Estimates, from a fitted model

# ML-estimated Young's modulus [GPa]; ML-estimated formation energy [eV per atom]
Zr0.8Mo0.2C is 417, -0.87
Ta0.1V0.9C is 464, -0.56
Ag0.8Rh0.2 (Fm-3m) is 109, 0.09
Ti0.95Mo0.05C is 463, -0.95
Tl2W3O9 (P21/c) is 113, -1.93
Mo5 Zr1 is 232, -0.05
Fe0.97Ni0.03 is 198, 0.01
Ir2 Nd2 S7 is 128, -1.35
Nd1 Sb1 Ti1 is 94, -0.89
orthorhombic Al1 B2 Sm2 (Cmmm, no. 65) is 150, -0.53
Au1 V2 is 178, -0.06
Ta0.65Cu0.35 is 212, 0.02
Ru0.85Pt0.15 is 433, 0.00
hexagonal O1 Si1 Ti2 (P6_3/mmc, no. 194) is 236, -1.71
C4 Cu1 In1 Sb4 is 23.9, 0.78
Ta0.54Fe0.3404Ti0.0296Al0.09 is 245, -0.19
Eu0.5Sr0.5O is 137, -3.15
Re3Mn (P63/mmc) is 383, -0.01
Ti0.55V0.45C is 478, -0.78
Hf3 V2 is 80, -0.05
V2N0.2As0.8C is 294, -0.60
orthorhombic Sb0.2SrB1.8O4 (Pbcn, no. 60) is 95, -2.88
cubic Cr3 Hg1 N1 (Pm-3m, no. 221) is 254, -0.22
C2 O3 Sc2 Zr3 is 264, -2.37